At the ML-DD-r²SCANH with spin-orbit coupling level, CuMgCdInSe4 (Pc, #7) shows an estimated bandgap energy of 1.64 eV.
At the ML-hybrid DFT (HSE06) level, KCrAs2O7 (P-1, #2) shows an estimated bandgap energy of 4.54 eV.
At the ML-hybrid DFT (HSE06) level, K7Na6ZnP3Se2 (R-3m, #166) shows an estimated bandgap energy of 1.34 eV.
According to ML-DD-RSH-CAM with spin-orbit coupling, cadmium gold tin sulfide (CdAu2SnS4) (P-42c, #112) has an estimated bandgap energy of 2.61 eV.
According to ML-hybrid DFT (HSE06), Sr2ZnMoO6 (C2/m) has an estimated bandgap energy of 3.60 eV.
According to ML-hybrid DFT (HSE06), ordered ZnSe0.2S0.8 (R3m, #160) has an estimated bandgap energy of 2.75 eV.
According to ML-GW (G0W0 from r²SCAN), magnesium iridium oxide (MgIr2O4) (Fd-3m, #227) has an estimated bandgap energy of 2.71 eV.
At the ML-hybrid DFT (HSE06) level, Ag7UO6 (R3) shows an estimated bandgap energy of 1.94 eV.
At the ML-GW (G0W0 from r²SCAN) level, lead pyroarsenate (Pb2As2O7) (Imma, #74) shows an estimated bandgap energy of 2.37 eV.
At the ML-hybrid DFT (HSE06) level, lithium titanium oxide (LiTi3O6) (C2/m, #12) shows an estimated bandgap energy of 0.69 eV.
According to ML-GW (G0W0 from r²SCAN), N18S2F10 (P-1, #2) has an estimated bandgap energy of 8.14 eV.
According to ML-hybrid DFT (HSE06), K2(UO2)2(SeO4)3 (Cmcm, #63) has an estimated bandgap energy of 4.35 eV.
At the ML-GW (G0W0 from HSE06) level, bismuth magnesium selenide (BiMgSe2) (P63/mmc, #194) shows an estimated bandgap energy of 0.19 eV.
According to ML-hybrid DFT (HSE06), Ba2Cu4As3PtRhW2 (C2/m) has an estimated bandgap energy of 0.00 eV.
According to ML-hybrid DFT (HSE06), KSrGeO3(OH) (P21, #4) has an estimated bandgap energy of 5.51 eV.
At the ML-hybrid DFT (HSE06) level, lithium platinum bromide (Li2PtBr6) (P-31m, #162) shows an estimated bandgap energy of 2.67 eV.
At the ML model of an optimally tuned hybrid with spin-orbit coupling level, Ga2GePt35S38 (C2/c) shows an estimated bandgap energy of 1.09 eV.
At the ML-hybrid DFT (HSE06) level, Si4C2ON2 (Pnma, #62) shows an estimated bandgap energy of 4.21 eV.
According to ML-hybrid DFT (HSE06), titanium manganese vanadium telluride (Ti3Mn7V8Te36) (R3m, #160) has an estimated bandgap energy of 0.00 eV.
At the ML-hybrid DFT (HSE06) level, Li4Ho3GaTe8 (P-3m1) (remark: 4f levels left out) shows an estimated bandgap energy of 0.40 eV.
At the ML-hybrid DFT (HSE06) level, Nd2TiAsO6 (P21/c, #14) (remark: 4f levels left out) shows an estimated bandgap energy of 2.09 eV.
At the ML-hybrid DFT (HSE06) level, K2Sr3Mn2(P2O7)3 (P21) shows an estimated bandgap energy of 5.50 eV.
At the ML-hybrid DFT (HSE06) level, In5GaI6 (C2/m) shows an estimated bandgap energy of 1.48 eV.
At the ML-hybrid DFT (HSE06) level, Na7GaSe8O24 (P2/m, #10) shows an estimated bandgap energy of 5.01 eV.
At the ML-hybrid DFT (HSE06) level, magnesium chromium sulfide (Mg6CrS8) (Fm-3m, #225) shows an estimated bandgap energy of 0.00 eV.
According to ML-HSEsol, KCd26Se26I (F-43m, #216) has an estimated bandgap energy of 1.44 eV.
At the ML-hybrid DFT (HSE06) level, Hg8Cd15NbSe16S8 (P1) shows an estimated bandgap energy of 0.28 eV.
According to ML-hybrid DFT (HSE06), CuAg5SbO6 (P-31c) has an estimated bandgap energy of 1.25 eV.
At the ML-hybrid DFT (HSE06) level, CsLiAl4Sb2Te4 (I-4m2) shows an estimated bandgap energy of 1.81 eV.
At the ML-hybrid DFT (HSE06) level, AgNb3Se8S2 (Pm, #6) shows an estimated bandgap energy of 0.12 eV.
At the ML-hybrid DFT (HSE06) level, Li3TeS3Br (R3m, #160) shows an estimated bandgap energy of 3.19 eV.
At the ML-hybrid DFT (HSE06) level, NaGaCr2O4 (I-42m) shows an estimated bandgap energy of 2.90 eV.